Machine-learning estimates, not calculations

Task: estimate the ML-predicted r2SCAN+rVV10 result for the tetragonal TiAl (101)/orthorhombic Ag2SO4 (011) interface (remark: this method failed a lab check: work of separation).
Answer: interfacial work of separation 2 J/m²